Surrogate-model predictions

- ScPt3(100) [Pm-3m] covered by ThTe(100) [Pm-3m]: ML-r²SCAN+rVV10 ideal work of separation (W_sep) 5.7 J m-2
- CdS(0001)A [P63mc] covered by RbHoSe2(0001) [R-3m]: ML-r²SCAN+rVV10 ideal work of separation (W_sep) 0.28 J m-2
- Er2O2Se(0001) [P-3m1] covered by CeO2(111) [Fm-3m]: ML-r²SCAN+rVV10 ideal work of separation (W_sep) 2.13 J m-2
- Pnma PdSi(011) on Fm-3m Mg2Si(111): ML-r²SCAN+rVV10 (remark: this method failed a lab check: work of separation) ideal work of separation (W_sep) 1.5 J m-2
- Tl(0001)/S-terminated Ti2SC(0001): ML-r²SCAN+rVV10 (remark: this method has passed no lab check, and failed one on pairs that react) separation work 1.13 J m-2
- Cd(10-10) [P63/mmc] covered by Ta2C(0001) [P-3m1]: ML-r²SCAN+rVV10 ideal work of separation (W_sep) 3.33 J m-2
- Ta3N5(001) [Cmcm] covered by CuAlO2(11-20) [P63/mmc]: ML-r²SCAN+rVV10 ideal work of separation (W_sep) 1.64 J m-2
- La2O3(01-11) [P-3m1] covered by Ni3Si(110) [Pm-3m]: ML-r²SCAN+rVV10 (remark: this method failed a lab check: work of separation) ideal work of separation (W_sep) 1.92 J m-2